melt-quenched amorphous As31Ag27S24Se18
functional: ML-r2SCAN with HSE06's shift
remark: a learned potential made the glass; this method failed a lab check
predicted Tauc bandgap E_g: 1.0 eV

melt-quenched amorphous 38.4Nb2O5-21.6La2O3-40BaO (mol%)
functional: ML-r2SCAN with HSE06's shift
remark: a learned potential made the glass; this method failed a lab check
predicted Tauc bandgap E_g: 4.8 eV

melt-quenched amorphous 51.5Ta2O5-48.5TiO2 (mol%)
functional: ML-r2SCAN with HSE06's shift
remark: a learned potential made the glass; this method failed a lab check
predicted Tauc bandgap E_g: 4.3 eV

melt-quenched amorphous Si0.55La0.35Al0.1O1.041N0.49
functional: ML-r2SCAN with HSE06's shift
remark: a learned potential made the glass; this method failed a lab check
predicted Tauc bandgap E_g: 4.6 eV

melt-quenched amorphous Ge26As6Se68
functional: ML-r2SCAN with HSE06's shift
remark: a learned potential made the glass; this method failed a lab check
predicted Tauc bandgap E_g: 1.7 eV

melt-quenched amorphous Hf0.8Si0.11Al0.09O1.623N0.221
functional: ML-r2SCAN with HSE06's shift
remark: a learned potential made the glass; this method failed a lab check
predicted Tauc bandgap E_g: 4.5 eV

melt-quenched amorphous Si0.76Sr0.15La0.09O0.508N0.865
functional: ML-r2SCAN with HSE06's shift
remark: a learned potential made the glass; this method failed a lab check
predicted Tauc bandgap E_g: 4.6 eV

melt-quenched amorphous W0.42Al0.34Si0.24O0.944N0.871
functional: ML-r2SCAN with HSE06's shift
remark: a learned potential made the glass; this method failed a lab check
predicted Tauc bandgap E_g: 3.4 eV